Learned estimates of DFT results:

[ML-r2SCAN] Sr3AuGe2 in P4/mmm, No. 123: states at the Fermi level = 0.474 per eV per atom
[ML-r2SCAN] Mg14InBi in Amm2, No. 38: states at the Fermi level = 0.374 per eV per atom
[ML-r2SCAN] BaMn6Zn2 in P4/mmm: states at the Fermi level = 0.578 per eV per atom
[ML-r2SCAN] K3AgAu2 in Cmmm, No. 65: states at the Fermi level = 0.220 per eV per atom